Rough figures, taken from calculations and perturbed at random

Within approximate HSE06, substitutional chlorine on the tellurium sublattice in ZnTe (space group F-43m) (remark: the host may rearrange around Cl_Te(-1)) is found to have a ε(+1/-1) referenced to the valence band edge of 1.56 eV.

Within approximate HSE06, a nearest-neighbor pair of carbon on the oxygen site and beryllium on the gallium site in β-Ga2O3 is found to have a -1/-2 charge-state transition energy above the VBM of 4.38 eV.

Within approximate HSE06, a vacancy of Hf next to interstitial H in hafnon (HfSiO4) is found to have a ε(-1/-3) above the valence band maximum of 2.21 eV.

Within approximate HSE06, the 1NN complex of Sc on the Zr sublattice with substitutional Cl on the O site in monoclinic ZrO2 is found to have a ε(0/-1) referenced to the valence band edge of 4.98 eV.

F on N's site next to F on N's site in wurtzite GaN was studied in approximate HSE06, where its +4/+2 level, VBM-referenced equals 1.75 eV.

Within approximate HSE06, the F-on-O substitution immediately neighbouring B at a site normally held by Mg in periclase (MgO) (remark: B_Mg–F_O(-2) can rearrange into a lower defect; B_Mg–F_O can rearrange into a lower defect; at or just beyond a band edge in HSE06) is found to have a -1/-2 ionization level above the VBM of 6.91 eV.

W on the Hf site next to the Zr vacancy in Hf0.5Zr0.5O2 in hafnia's polar orthorhombic form, with Hf and Zr in alternate (001) planes was studied in approximate HSE06 (remark: the host may rearrange around W_Hf–v_Zr(+1); a level of W_Hf–v_Zr may be missing), where its energy of the +1/0 transition above the valence band top equals 1.29 eV.

A gold atom occupying a silicon site paired with boron replacing a silicon atom in diamond cubic Si (space group Fd-3m) was studied in approximate HSE06, where its (0/-1) level measured from the valence band maximum equals 0.6 eV.

Within approximate HSE06, Cl substituting for O next to substitutional Zn on the Cu sublattice in Cu2O (space group Pn-3m) (remark: the host may rearrange around Cl_O–Zn_Cu(-1); the host may rearrange around Cl_O–Zn_Cu(-2)) is found to have a E(-1/-2) − E_VBM of 1.72 eV.

Within approximate HSE06, a nearest-neighbor pair of Hf on the Al site and a Ca atom occupying an Al site in corundum (Al2O3) is found to have a -1/-2 charge-state transition energy above the VBM of 7.14 eV.

Within approximate HSE06, Li on Al's site next to Y on Al's site in w-AlN is found to have a transition level above valence band (-1/-2) of 2.01 eV.

An O interstitial in bixbyite In2O3 (space group Ia-3) was studied in approximate HSE06, where its location of ε(+2/+1) above the valence band edge equals 0.7 eV.